Machine-learning estimates, not calculations

Calculations on the H_i-Li_i pair in monoclinic HfO2 with ML-predicted HSE06 (remark: shallow levels aren't counted) yield a location of ε(0/-2) above the valence band edge of 5.69 eV.
Calculations on a complex of a barium atom occupying a silicon site and interstitial oxygen in 4H-SiC (P63mc) with ML-estimated HSE06 yield a binding energy (Fermi level at the valence band's top) of 1.28 eV.
Calculations on a complex of interstitial Be and the S_O substitutional defect at nearest-neighbour separation in α-quartz SiO2 with estimated HSE06 (remark: shallow levels aren't counted) yield a +2/0 thermodynamic level below the CBM of 2.99 eV.
Calculations on a nearest-neighbor pair of an O vacancy and Re substituting for Al in α-Al2O3 with ML-HSE06 (remark: shallow levels aren't counted) yield a transition level below conduction band (-3/-4) of 0.05 eV.